CoOs₃ (101̄0) [P6₃/mmc, #194] was studied in ML-r2SCAN, where its vacuum work function equals 5.1 eV.
Within ML-r2SCAN, ScAl₂Ag (111) [Fm3̄m, #225] is found to have a vacuum work function of 3.9 eV.